Neural-network predictions for materials that may not exist.

- a-Se₈₄Ge₉Ni₇: ML-r²SCAN+rVV10 (remark: a learned potential made the glass) mass density (ρ) 4.28 g/cm³
- amorphous Hf78Sr22 oxide: ML-r²SCAN+rVV10 (remark: a learned potential made the glass) mass density (ρ) 8.27 g/cm³
- a-B₂O₃-SiO₂-Al₂O₃ (molar ratio 51.2:42.5:6.3): ML-r²SCAN+rVV10 (remark: a learned potential made the glass) mass density (ρ) 2.05 g/cm³
- a-SnO₂-ZnO-Ta₂O₅-TeO₂ (molar ratio 64.2:25.3:5.3:5.3): ML-r²SCAN+rVV10 (remark: a learned potential made the glass) mass density (ρ) 6.56 g/cm³